Task: estimate the ML-r2SCAN result for Au2 Pd3 Y2 (C2/m, no. 12).
Answer: reflectance at 650 nm 50 %